ML-estimated elastic constant C44 of CoZn is 92 GPa at RT.
ML-estimated elastic constant C44 of Pd7Ge is 97 GPa at RT.
ML-estimated bulk modulus of Pt8Hf3Lu (P63/mmc, hexagonal) is 270 GPa at RT.
ML-estimated total thermal conductivity of PbBa2Ge5 is 4.72 W/mK at RT.
ML-estimated melting temperature T_m of GdSbO4 is 2139 K at RT.
ML-estimated total thermal conductivity of MnCr6P4 is 2.98 W/mK at RT.
ML-estimated formation enthalpy of CdV2 is -0.01 eV/atom at RT.
ML-estimated formation enthalpy of SnFeCs2S4 is -1.1 eV/atom at RT.
ML-estimated band gap of Rb3Sb2F9 is 4.99 eV at RT.
ML-estimated formation enthalpy of PtAl4Co is -0.62 eV/atom at RT.
ML-estimated bulk modulus of CdBr2O2 (Ccce) is 27 GPa at RT.
ML-estimated total thermal conductivity of TlRuS2 (I-42d) is 1.94 W/mK at RT.